Neural-network predictions for materials that may not exist (not simulated directly):

crystal, theory, remark, formation energy [eV/atom]
a-Te₄₀Se₃₃Ge₁₈Si₉, ML-r2SCAN+D3, a learned potential made the glass, -0.08
a-Se0.59Ge0.3Si0.11, ML-r2SCAN+D3, a learned potential made the glass, -0.22
amorphous silicon lanthanum yttrium oxynitride (Si0.48La0.39Y0.13O1.079N0.441), ML-r²SCAN, a learned potential made the glass, -2.80
amorphous germanium magnesium oxynitride (Ge0.66Mg0.34O1.492N0.112), ML-r²SCAN, a learned potential made the glass, -2.23